Compound & Space group & Case & Method & Surface energy σ [J m⁻²] \\
\hline
CoRh$_8$ & I4/mmm & (100)-oriented surface & ML-r²SCAN & 2.54 \\
ZrFe5Ge3 & P4/mmm & (112) surface & ML-r²SCAN & 1.53 \\
Sr$_5$LaAl$_6$Au$_7$ & I4/mmm & (103)-oriented surface & ML-r²SCAN & 0.82 \\
Sr$_3$Al$_2$P$_4$ & C2/c & (100)-oriented surface & ML-r²SCAN & 0.67 \\
Na$_3$MgAu$_2$Ge$_3$ & P$\bar{6}$2m & (10$\bar{1}$1)-oriented surface & ML-r²SCAN & 0.59 \\
CaAg$_4$Si$_2$ & Cmmm & (331)-oriented surface & ML-r²SCAN & 0.97 \\
manganous pyrophosphate (Mn$_2$P$_2$O$_7$) & C2/m & (11$\bar{1}$)-oriented surface & ML-r²SCAN & 0.75 \\
Y$_4$CN$_2$ & P4$_1$22 & (211)-oriented surface & ML-r²SCAN & 1.33 \\